Approximate values from a learned model:

[ML-r2SCAN+U+rVV10] BaCe2GeMo4F30 [P3m1, No. 156]: phonon free energy at 298 K = 12 meV per atom
[ML-r2SCAN+U] LaSmCr2O8 [I-4m2, No. 119]: phonon free energy at 298 K = 36 meV per atom
[ML-r²SCAN] Mg4Bi3 [P-3m1, No. 164]: phonon free energy at 298 K = -51 meV per atom
[ML-r²SCAN] RbTlO2 [R-3m, No. 166]: phonon free energy at 298 K = -12 meV per atom
[ML-r2SCAN+rVV10] MnSe3 [C2/m, No. 12]: phonon free energy at 298 K = -29 meV per atom
[ML-r²SCAN] Tl2TeS3 [P-4]: phonon free energy at 298 K = -63 meV per atom
[ML-r2SCAN+rVV10] Bi2MgSe4 [Fd-3m]: phonon free energy at 298 K = -52 meV per atom
[ML-r2SCAN+U] Al(BF4)F [C2/c]: phonon free energy at 298 K = 53 meV per atom
[ML-r²SCAN] LaGaIrO6 [P-31c]: phonon free energy at 298 K = 35 meV per atom
[ML-r2SCAN+rVV10] CsNaAl2Cl8 [P2/m, No. 10]: phonon free energy at 298 K = -31 meV per atom
[ML-r²SCAN] CaZn2 [Imma]: phonon free energy at 298 K = -39 meV per atom
[ML-r2SCAN+rVV10] Bi2Se2O [R-3m, No. 166]: phonon free energy at 298 K = -45 meV per atom
[ML-r²SCAN] Er2BaGe4O12 [P-1]: phonon free energy at 298 K = 39 meV per atom
[ML-r²SCAN] Si3Sb4O12 [I-43d]: phonon free energy at 298 K = 51 meV per atom
[ML-r2SCAN+rVV10] HgCa5Se6 [C2/m, No. 12]: phonon free energy at 298 K = -37 meV per atom
[ML-r²SCAN] IrBiSe [Pbca]: phonon free energy at 298 K = -30 meV per atom
[ML-r2SCAN+U] Sr2MoO4 [I4/mmm, No. 139]: phonon free energy at 298 K = 19 meV per atom
[ML-r²SCAN] Ca4LaO(BO3)3 (LaCOB) [Cm, No. 8]: phonon free energy at 298 K = 59 meV per atom
[ML-r2SCAN+U] CeMn4O6(OH)2Br [Cc, No. 9]: phonon free energy at 298 K = 64 meV per atom
[ML-r2SCAN+U] Ca2NiS6O21 [P2_1/c, No. 14]: phonon free energy at 298 K = 71 meV per atom
[ML-r²SCAN] Ba(NO3)Cl [Pnma, No. 62]: phonon free energy at 298 K = 35 meV per atom
[ML-r²SCAN] SnIrO4 [Cmmm, No. 65]: phonon free energy at 298 K = 49 meV per atom
[ML-r²SCAN] MnLi2In3 [P4/mmm, No. 123]: phonon free energy at 298 K = -31 meV per atom
[ML-r²SCAN] In3Cu2AgAu6Se12 [Amm2, No. 38]: phonon free energy at 298 K = -56 meV per atom